Properties predicted by machine learning for materials that may not exist (not calculations)

crystal & symmetry & case & theory & remark & formation energy with Fermi level in mid gap [eV] \\
\hline
tetragonal Ac2Pd2O5 & P42/m, no. 84 & substitutional H on the O site (H_O), under the most favorable growth conditions for the defect & ML-r²SCAN with HSE06 band edges & further charges may be stable & 1.88 \\
CaMoO4 & I41/a & V on Mo's site, in the growth that favours it most & ML-r²SCAN with HSE06 band edges & further charges may be stable & 0.99 \\
NASICON-type CaZr4(PO4)6 & - & substitutional H on the O site (H_O), under the most favorable growth conditions for the defect & ML-r²SCAN with HSE06 band edges & further charges may be stable & 1.20 \\
tetragonal SrWO4 & I41/a, no. 88 & substitutional N on the O site (N_O), under the most favorable growth conditions for the defect & ML-r²SCAN with HSE06 band edges & further charges may be stable & 2.06 \\